# Surrogate-model predictions (not calculations)

Crystal & Space group & System & Theory & Isotopically pure lattice thermal conductivity [W/m·K] \\
\hline
tetragonal Bi$_{2}$FO$_{4}$Sc & P4/mmm, no. 123 & at 300 K & ML-r2SCAN & 5.8 \\